Estimated by a model fitted to DFT

Within ML-estimated r2SCAN+rVV10, rhombohedral NaYS2(0001) grown on rhombohedral RbLuSe2(0001) is found to have a work of separation of 1.05 J m-2.
Within ML-estimated r2SCAN+rVV10, cubic Co2MnGa(110) grown on orthorhombic CaTiO3(001) (remark: this method failed a lab check: work of separation) is found to have a work of separation of 1.69 J m-2.